Estimated by a model fitted to DFT

- BaNb4O6(001) on Hf2Si(001): surrogate r2SCAN+rVV10 work of separation (WoS) 2.9 J/m²
- I41/amd TiO2(101) on I-42m Ag2BaGeS4(100): surrogate r2SCAN+rVV10 work of separation (WoS) 0.3 J/m²